Predictions of a model fitted to DFT

ML-r²SCAN+rVV10 run on film of Fe(110) on rock salt-structured MgO(001) (remark: this method failed a lab check) finished: work of separation = 0.95 J/m²
ML-r²SCAN+rVV10 run on film of Tl(0001) on matlockite-structured LaOBr(001) (remark: this method failed a lab check) finished: work of separation = 0.26 J/m²
ML-r²SCAN+rVV10 run on film of V(110) on rock salt-structured VN(110) (remark: this method failed a lab check) finished: work of separation = 5.16 J/m²
ML-r²SCAN+rVV10 run on film of NiAl(110) on zircon-structured YVO₄(100) (remark: this method failed a lab check) finished: work of separation = 0.75 J/m²
ML-r²SCAN+rVV10 run on film of Pd(111) on K-terminated cubic perovskite-structured KMgF₃(001) (remark: this method failed a lab check) finished: work of separation = 0.42 J/m²
ML-r²SCAN+rVV10 run on film of Pt(111) on C40-structured TaSi₂(11−21) (remark: this method failed a lab check) finished: work of separation = 4.80 J/m²
ML-r²SCAN+rVV10 run on Bi(0001) on ZnWO4(010) (wolframite structure) (remark: this method failed a lab check) finished: work of separation = 0.35 J/m²
ML-r²SCAN+rVV10 run on film of Ta(110) on rock salt-structured LiF(110) (remark: this method failed a lab check) finished: work of separation = 0.75 J/m²
ML-r²SCAN+rVV10 run on film of Zr(0001) on SiC(11−20) (4H type) (remark: this method failed a lab check) finished: work of separation = 4.07 J/m²
ML-r²SCAN+rVV10 run on film of CuZn(110) on C40-structured VSi₂(11−21) (remark: this method failed a lab check) finished: work of separation = 2.75 J/m²
ML-r²SCAN+rVV10 run on film of TiN(001) on K-terminated cubic perovskite-structured KMgF₃(001) (remark: this method failed a lab check) finished: work of separation = 0.31 J/m²
ML-r²SCAN+rVV10 run on film of Os(0001) on calcium hexaboride-structured LaB₆(111) (remark: this method failed a lab check) finished: work of separation = 3.05 J/m²